ML estimates for real and hypothetical materials

amorphous H15N57Ni28 (density 2.849 g/cm³)
functional: ML-r2SCAN
remark: a learned potential made the glass
total dielectric constant (electronic + ionic): 13.5

LaHfS2N [I2_12_12_1]
functional: ML-HSE06
clamped-ion dielectric permittivity ε(∞): 7.49

CaGe2 on a F-terminated diamond(110) substrate
functional: ML-r2SCAN
interfacial energy: -5.37 J/m2

RaTaSe2N [Cc]
functional: ML-HSE06
clamped-ion dielectric permittivity ε(∞): 7.47